ML-r2SCAN predicts that MoN7Ti8V2 (Amm2) has a ħω_p of 2.98 eV. ML-r2SCAN predicts that C2F6Gd8N4Th (Pmc21) has a compression modulus of 120 GPa. ML-r2SCAN gives NiZn on AlN(0001) a γ_int of 1.95 J/m^2. ML-r2SCAN gives amorphous Ni59Lu33B8 (remark: a learned potential made the glass) a formation energy per atom (E_form) of -0.38 eV atom⁻¹. ML-r²SCAN with HSE06 band edges gives Rh on the Mg site in Mg4N12OP6 (P1) (remark: further charges may be stable) a donor level (1+/0) above Ev of 1.53 eV. ML-r²SCAN+rVV10 predicts that LaInS2 (P21/m) has a compression modulus of 56 GPa. ML-r2SCAN predicts that a (021) slab of BaCd2Pt (Cmcm) has an E_vac − EF of 2.74 eV. ML-r2SCAN predicts that AsMnPd2Sb2 (I-42d) has a formation energy from the elements of -0.33 eV atom⁻¹. ML-r2SCAN predicts that Dy4MgS7 (Cm) has a mh of 0.79 m_e. ML-r²SCAN+rVV10 gives a (001) slab of As3InSr3 (Pnma) an E_surf of 0.67 J/m^2. ML-r2SCAN predicts that Be3GeS8Sn4 (I41/acd) has a predicted band gap Eg of 1.01 eV. an ML model of the study of a defect (r²SCAN+rVV10, against HSE06's band edges) gives Cd on the In site in AlCu2InTe4 (I-4) (remark: further charges may be stable) a mid-gap defect formation energy in the most favourable chemical-potential limit of -0.17 eV.